Surrogate-model predictions

According to ML-predicted r2SCAN+rVV10, a TaRu(111) (P4/mmm)/HfSiO4(110) (I4_1/amd) junction (remark: this method failed a lab check: work of separation) has a work of separation per unit area of 1.5 J m-2.
At the ML-predicted r2SCAN+rVV10 level, a TiC(100) (Fm-3m)/V2C(010) (Pbcn) junction shows a work of separation per unit area of 3.6 J m-2.
At the ML-predicted r2SCAN+rVV10 level, Fd-3m LaRh2(100) on Fm-3m LaN(100) (remark: this method failed a lab check: work of separation) shows a work of separation per unit area of 2.3 J m-2.
According to ML-predicted r2SCAN+rVV10, Pm-3m ZrRu(110) on Fm-3m CoSi2(110) has a work of separation per unit area of 4.1 J m-2.
According to ML-predicted r2SCAN+rVV10, a BaMoO4(001) (I4_1/a)/CsCl(100) (Pm-3m) junction has a work of separation per unit area of 0.6 J m-2.
According to ML-predicted r2SCAN+rVV10, a DyCl3(010) (Cmcm)/PbF2(110) (Fm-3m) junction has a work of separation per unit area of 0.2 J m-2.
At the ML-predicted r2SCAN+rVV10 level, an Er(0001) (P6_3/mmc)/BeF2(10-11) (P3_121) junction (remark: this method failed a lab check: work of separation) shows a work of separation per unit area of 1.3 J m-2.
According to ML-predicted r2SCAN+rVV10, a CuInTe2(001) (I-42d)/ZnCl2(010) (Pna2_1) junction has a work of separation per unit area of 0.8 J m-2.
According to ML-predicted r2SCAN+rVV10, Pnma Nb2C(100) on R-3c Cr2O3(01-12) (remark: this method failed a lab check: work of separation) has a work of separation per unit area of 3 J m-2.
According to ML-predicted r2SCAN+rVV10, a Sb(0001) (R-3m)/Pd3Sn(111) (Pm-3m) junction has a work of separation per unit area of 1.3 J m-2.
According to ML-predicted r2SCAN+rVV10, Fd-3m SrPd2(111) on R-3m Ba3P2O8(0001) (remark: this method failed a lab check: work of separation) has a work of separation per unit area of 1.2 J m-2.
At the ML-predicted r2SCAN+rVV10 level, an In(101) (I4/mmm)/PtTe(0001) (R-3m) junction shows a work of separation per unit area of 0.8 J m-2.